Estimated by a model fitted to DFT

[surrogate DFT-HSE06] zinc-blende Si₀.₅Ge₀.₅ in #216, complex of aluminum at the germanium position and tin at the germanium position, an ordered alloy: binding energy for neutral defects (isolated defects minus complex) = 0 eV
[estimated DFT-HSE06] baddeleyite-type HfO₂, complex of manganese at the hafnium position and yttrium at the hafnium position: binding energy for n-type limit, E_F = E_c (isolated defects minus complex) = -0.55 eV
[ML-DFT-HSE06] hafnon (HfSiO₄), complex of tin at the hafnium position and interstitial hydrogen: binding energy for E_F = E_v + E_g/2 (isolated defects minus complex) = 0.11 eV
[estimated DFT-HSE06] α-SnO, complex of manganese at the tin position and interstitial beryllium: binding energy for (Mn_Sn-Beᵢ)• formed from Mn_Sn′ + Beᵢ•• (isolated defects minus complex) = 1 eV
[surrogate DFT-HSE06] ZrSiO4 in I41/amd, Mg on Zr's site next to interstitial Cl: binding energy for (Mg_Zr-Clᵢ)• formed from Mg_Zr× + Clᵢ• (isolated defects minus complex) = 1.8 eV
[ML-predicted DFT-HSE06] c-BN, complex of manganese at the boron position and interstitial copper: binding energy for (Mn_B-Cuᵢ)• formed from Mn_B× + Cuᵢ• (isolated defects minus complex) = 1.4 eV
[ML-estimated DFT-HSE06] monoclinic ZrO₂ in #14, complex of interstitial iron and an oxygen interstitial: binding energy for (Feᵢ-Oᵢ)• formed from Feᵢ• + Oᵢ× (isolated defects minus complex) = 0.87 eV
[ML-predicted DFT-HSE06] sinoite (Si₂N₂O), complex of a nitrogen antisite on the oxygen site and sodium at the silicon position: binding energy for (N_O-Na_Si)• formed from N_O× + Na_Si• (isolated defects minus complex) = 2.55 eV